Surrogate-model predictions

Within ML-HSE06, Bi on Si's site next to interstitial Cr in silicon is found to have a binding energy with the Fermi level at the conduction band's bottom of 0.26 eV.
The As_O-Ta_Hf complex in o-HfO2 in Pca21 was studied in surrogate HSE06 (remark: shallow levels aren't counted), where its ε(-4/-5) referenced to the valence band edge equals 5.84 eV.
Within surrogate HSE06, a defect pair of a vanadium interstitial defect and a Sc substitutional on Si in 4H-carborundum is found to have a complex binding energy for neutral pair from neutral constituents (positive if bound) of 3.01 eV.
Within ML-HSE06, Mn on Al's site next to interstitial Ni in corundum (Al2O3) is found to have a fixed-charge binding energy (q = -2) of 1.21 eV.
Within surrogate HSE06, the first-neighbour pair formed by a single H interstitial and the Al_In substitutional defect in bixbyite In2O3 in Ia-3 is found to have a binding energy (attraction positive) for Al_In(0) + H_i(+1) → Al_In–H_i(+1) of 0.23 eV.
A Ti_B substitution beside substitutional carbon on the boron sublattice in bulk hexagonal BN was studied in estimated HSE06, where its energy lowering upon pairing, C_B(-1) + Ti_B(-1) → C_B–Ti_B(-2) equals 0.9 eV.
Sulfur on the oxygen site paired with a missing oxygen atom in anatase TiO2 in I41/amd was studied in ML-HSE06, where its binding energy of the pair in charge state +6 equals -0.23 eV.
Within ML-estimated HSE06, Y at a site normally held by Si paired with the La_Si substitutional defect at nearest-neighbour distance in hafnon (HfSiO4) (remark: shallow levels aren't counted) is found to have a ε(-1/-2) − E_V of 1.97 eV.